Formula, Space group, Case, Theory, Remark, Ionization energy [eV]
(010)-oriented Bi4Fe2O9 surface, #7, -, ML-r2SCAN, -, 5.18
MgSnSb2, I-42d, (110) surface, ML-r2SCAN+rVV10, -, 5.06
HoAgSe2, I41md, (100) surface, ML-r2SCAN, 4f levels left out, 5.10
(0001)-oriented nickel metasilicate surface, #148, -, ML-r2SCAN+U, -, 5.41
Na2CoSe2, Ibam, (100) surface, ML-r2SCAN, -, 4.23
(101)-oriented C13H12AgN3S2 surface, #2, -, ML-r2SCAN+rVV10, -, 5.35
(110)-oriented lutetium titanate surface, #227, -, ML-r2SCAN, -, 6.20
Bi2NiSnO6, P21/c, (101) surface, ML-r2SCAN+U, -, 5.33